ML estimates for known or invented materials (not simulated directly).

Formula & Symmetry & Method & Predicted band gap [eV] \\
\hline
K$_{2}$Na$_{2}$NbIr$_{3}$O$_{12}$ & Pmm2 & ML-HSE06 & 0.00 \\